Estimates, from a fitted model

# ML-estimated band gap [eV]; ML-estimated melting point [K]; ML-estimated heat of formation [eV/atom]; ML-estimated volume per atom [Å^3]
La₂MgPO₆ 5.6 2000 -3.45 11.67
AgAlCl4 4.9 470 -1.46 27.0
Ba₂Sr₂IrO₆ 0.8 1900 -2.55 15.95
Co₀.₈₅Ru₀.₁₅P₃ 0.34 1500 -0.47 14.22
Nd2Si0.8Ir1.2O7 (Fd-3m) 0.9 1900 -2.77 12.28
Li₂.₉Fe₀.₁N 1.9 1100 -0.45 11.22
Mg₀.₉₇Zn₀.₀₃Te 3.5 1400 -1.06 32.6
NaZnPS₄ 3.4 920 -0.82 22.6
PPbF₇ 6.9 610 -2.68 13.07
Cs₅BiSb₀.₈P₃.₂Se₁₂ 1.7 880 -0.76 33.8
RbV₂As₀.₀₈P₀.₉₂O₁₁ 2.0 680 -1.78 16.23
Ba₂.₂₅Sr₀.₇₅W₂O₉ 3.9 1600 -2.88 14.83
Eu₂MgGe₂S₆O 2.3 1300 -1.60 22.8
Al₁.₉₉₅Hf₀.₀₀₅O₃ (#12) 7.3 2300 -3.46 9.24
AsSeBr (#14) 2.0 500 -0.31 27.6
Ba₃Br₂O₂ 4.5 1400 -2.89 27.4